Estimates only: a machine-learned model predicted what each named method would give, and no value below is a calculation or measurement. Some random noise has been added.

According to ML-estimated HSE, the E_bind for neutral defects (isolated defects minus complex) for a B–W defect pair (B_Si–W_Si) in zinc-blende Si₀.₅Ge₀.₅ (an ordered alloy) equals -0.1 eV.
Evaluating the binding energy E_b (neutral defects, energy cost of separating the pair) for Pt in an interstitial position adjacent to vanadium in an interstitial position in α-quartz germanium dioxide with ML-estimated HSE gives about 2.2 eV.
The ML-estimated HSE association energy (neutral pair from neutral constituents, energy released on pairing) for the In(Ge)–La(Ge) center in diamond-cubic Ge (Fd-3m, No. 227) is 0.92 eV.
In this work, the binding energy Eb (neutral defects, positive if bound) for a vacancy of Hf next to N on O's site in HfZrO4 (Pc, an ordered alloy) at the ML-estimated HSE level is about 2.5 eV.
Property: E_bind (neutral defects, positive if bound); system: Bi on Si's site next to W on Si's site in zinc-blende SiGe (F-43m, an ordered alloy); ML-estimated HSE value: about 1.7 eV.
For reference, the ML-estimated r2SCAN+rVV10 relaxed work of adhesion for Au (111) on PdCoO$_{2}$ (01$\bar{1}$2) with 10.4 magnesium atoms per square nanometre where the two meet (remark: this method has passed no lab check, and failed one on pairs that react) is 3.2 J m⁻².
When a defect pair of Re on a lattice site and Na on a lattice site in silicon is treated with ML-estimated HSE, the complex binding energy for neutral pair from neutral constituents (positive means attraction) is 1.4 eV.
For the vacancy-dopant cluster Ga3CV in Si, the ML-estimated HSE total binding energy (fully separated minus clustered, neutral charge states throughout) is 4.4 eV.
In ML-estimated HSE, the binding energy of the complex (positive if bound) for neutral defects associated with Cu on In's site next to N on As's site in CuAu-I ordered InGaAs2 (P-4m2, an ordered alloy) is about -0.6 eV.
